Estimated by a model fitted to DFT

Calculations on K_Hf-Sc_Hf in monoclinic hafnium oxide [P2₁/c] with ML-estimated DFT-HSE06 (remark: shallow levels aren't counted) yield a transition level ε(−2/−4) measured from the VBM of 2.27 eV.